README: all listed values are machine-learned estimates of what the stated method would give and should not be cited as calculations or measurements. Some random noise has been added.

With estimated r2SCAN+rVV10, the work of separation after relaxation for a film of Cr(110) on niobium monoxide-type NbO(110) with S at an areal density of 8.0 nm^-2 at the interface (remark: this method has passed no lab check, and failed one on pairs that react) is about 1.8 J/m2.
In estimated r2SCAN+rVV10, the work of separation after relaxation associated with the Ta(110)/MoN(10-10) (δ-MoN structure) junction incorporating Mg at 0.56 monolayer coverage (remark: this method has passed no lab check, and failed one on pairs that react) is 2.49 J/m².
Estimated r2SCAN puts the relaxed work of separation (cost per unit area of detaching the film, with the impurity on the more favourable face) for La(111) deposited over N at 9.8 atoms per nm² on CrB-type TaB(111) (remark: not checked against measurements) at 2.2 J/m².
Evaluating the work of separation (relaxed separated slabs minus the joined interface, per unit area, with the impurity on its preferred side) for Ta(110) on rock salt-type TiN(001) with an amount of Cl equivalent to 0.42 ML between them (remark: this method has passed no lab check, and failed one on pairs that react) with estimated r2SCAN+rVV10 gives 0.5 J/m².
The estimated r2SCAN+rVV10 value of the separation energy per unit area (after relaxation, impurity kept on the side that minimizes the energy) for an interface holding 1.10 ML of Ti between In(101) and rhombohedral MoB2-type MoB2(10-14) (remark: this method has passed no lab check, and failed one on pairs that react) is about 3.2 J/m2.
Result for TiN(001) on OsO2(110) (rutile structure) with H at 10.0 atoms per nm² trapped beneath the film (remark: this method has passed no lab check, and failed one on pairs that react), estimated r2SCAN+rVV10 level, relaxed work of separation (impurity left on the energetically preferred surface): 0.43 J/m2.
